Estimates from a network trained on simulations for known or invented materials (not first-principles results).

Task: estimate the ML-r²SCAN result for the (101) surface plane of Hg1 Li4 Te2 [P4/mmm, no. 123].
Answer: ionisation energy 4.2 eV